Machine-learning estimates, not calculations

## cubic NaCl(100) with a hexagonal WN(10-10) overlayer
estimated r2SCAN+rVV10 results
remark: this method failed a lab check: work of separation
ideal work of separation (W_sep): 0.24 J m-2